ZrAuIn2 (P4/mmm, No. 123), (111) slab / ML-r²SCAN / workfunction: 4.21 eV